Machine-learning estimates, not calculations

Q: What does estimated DFT-HSE06 give for the N-Na pair (N_i–Na_i) in diamond cubic elemental silicon (Fd-3m) (remark: shallow levels aren't counted)?
A: The trap level Et − Ev (2+/+) is 0.06 eV.

Q: What does ML-estimated DFT-HSE06 give for Lu on Hf's site next to Si on Hf's site in HfO2 (Pca21) (remark: shallow levels aren't counted)?
A: The trap level Et − Ev (2−/3−) is 5.21 eV.

Task: estimate the estimated DFT-HSE06 result for the Al-Cd pair (Al_Ga–Cd_Ga) in zinc-blende gallium(III) antimonide.
Answer: complex binding energy (Al_Ga^0 + Cd_Ga^- → (Al_Ga–Cd_Ga)^-, energy cost of separating the pair) 0 eV

Q: What does ML-estimated DFT-HSE06 give for the Hf-C pair (Hf_Zn–C_i) in sphalerite zinc telluride?
A: The complex binding energy (Fermi energy at mid-gap, energy cost of separating the pair) is 1.25 eV.